cubic Ir2P(100) covered by rhombohedral Bi(0001) | ML-r2SCAN+rVV10 (remark: this method failed a lab check) | work of separation: 2.5 J/m²
C2/m CuAl(11-2) on I-42d MgGeAs2(110) | ML-r2SCAN+rVV10 with HSE06 band edges (remark: this method failed a lab check) | electron barrier: 0.7 eV
Fm-3m CaO(100) on Pmc21 ScAlN2(110) [wurtzite (10-10)] | ML-r2SCAN+rVV10 with HSE06 band edges | valence offset (film less substrate): -1.3 eV
Ge2AuSb2 (space group C2/m) | ML-r2SCAN+rVV10 | plasma frequency: 5.3 eV
Th4Co5Pb4Au3 (space group Pmmm) | ML-r2SCAN meta-GGA | estimated band gap: 0.0 eV
a-Ge0.13Te0.15Se0.6S0.12 | ML-r2SCAN with HSE06's shift (remark: a learned potential made the glass; this method failed a lab check) | estimated Tauc gap: 1.3 eV
InP (space group F-43m), beryllium interstitial | an ML model of the study of a defect (r2SCAN, against HSE06's band edges) (remark: further charges may be stable) | defect's formation energy in mid-gap, under the growth that favours it: 1.5 eV
F-43m GaSb(110) on R-3c NdAlO3(11-20) | ML-r2SCAN+rVV10 with HSE06 band edges (remark: 4f levels left out) | valence offset (film less substrate): 3.9 eV
a-Sb0.31Te0.27Se0.42 | ML-r2SCAN with HSE06's shift (remark: a learned potential made the glass; this method failed a lab check) | estimated Tauc gap: 0.9 eV
CaMn5NiB4C2 (space group Pm) | ML-r2SCAN meta-GGA | bulk modulus: 161 GPa
Ti2NbNi3C (space group Cmcm) | ML-r2SCAN meta-GGA | resistivity at 300 K: 71 μΩ cm
Zr3In/GaN(0001) interface | ML-r2SCAN meta-GGA | interface energy: -1.9 J/m²